{"compound": "RaZnSi3P2O13 (001)", "space_group": "No. 2", "method": "an ML model of the study of adsorption in HSE06+D4 (starting from r²SCAN's structures)", "ΔE_F* (HSE06+D4) [eV]": 1.97}
{"compound": "Zr3V3N", "space_group": "Fd-3m", "system": "(100) surface", "method": "an ML model of the study of adsorption in HSE06 (starting from r²SCAN's structures)", "ΔE_ads(OH) at the HSE06 level [eV]": -2.55}
{"compound": "WZn6Al5 (010)", "space_group": "No. 65", "method": "ML-DFT (r2SCAN)", "r²SCAN ΔE_ads(H) [eV]": -0.18}
{"compound": "TlHo3Se2 (103)", "space_group": "No. 71", "method": "an ML model of the study of adsorption in HSE06+D4 (starting from r²SCAN+rVV10's structures)", "ΔE_H* (HSE06+D4) [eV]": -0.27}
{"compound": "LiRh2Bi4 (011)", "space_group": "No. 74", "method": "ML-RPBE", "hydrogen adsorption energy calculated with the RPBE functional [eV]": 0.09}
{"compound": "Rh3Ni6Zn", "space_group": "P21/m", "system": "(113) surface", "method": "an ML model of the study of adsorption in HSE06+D4 (starting from r²SCAN's structures)", "E_ads of H2O (HSE06+D4) [eV]": -0.66}
{"compound": "Ni", "space_group": "Fm-3m", "system": "(111) surface", "method": "an ML model of the study of adsorption in HSE06+D4 (starting from r²SCAN's structures)", "E_ads of CO (HSE06+D4) [eV]": -1.93}
{"compound": "ThAl2Si2", "space_group": "P-3m1", "system": "(11-20) surface", "method": "ML-RPBE", "hydrogen adsorption energy calculated with the RPBE functional [eV]": -0.32}
{"compound": "Ba4RhAg2 (201)", "space_group": "No. 12", "method": "ML-RPBE", "hydrogen adsorption energy calculated with the RPBE functional [eV]": -0.43}
{"compound": "Ni3Ir4Sn (001)", "space_group": "No. 139", "method": "an ML model of the study of adsorption in HSE06+D4 (starting from r²SCAN's structures)", "ΔE_H* (HSE06+D4) [eV]": -0.63}
{"compound": "Nb2Ge17 (0001)", "space_group": "No. 166", "method": "ML-RPBE", "energy of adsorption of OH (GGA-RPBE) [eV]": -0.16}
{"compound": "GaCu3Pd (105)", "space_group": "No. 139", "method": "ML-DFT (r2SCAN)", "r²SCAN ΔE_ads(F) [eV]": -0.66}
{"compound": "Ta63MoN64 (001)", "space_group": "No. 139", "method": "an ML model of the study of adsorption in HSE06 (starting from r²SCAN+rVV10's structures)", "oxygen adsorption energy calculated with the HSE06 hybrid functional [eV]": -0.33}
{"compound": "YCuAl (11-21)", "space_group": "No. 189", "method": "ML-DFT (r2SCAN)", "H2O adsorption energy (r2SCAN) [eV]": -1.06}
{"compound": "AlMnFe5InSn5 (001)", "space_group": "No. 65", "method": "ML-RPBE", "energy of adsorption of CO (GGA-RPBE) [eV]": -1.40}
{"compound": "AuZnIn", "space_group": "F-43m", "system": "(111) surface", "method": "ML-DFT (r2SCAN)", "r²SCAN ΔE_ads(S) [eV]": -0.56}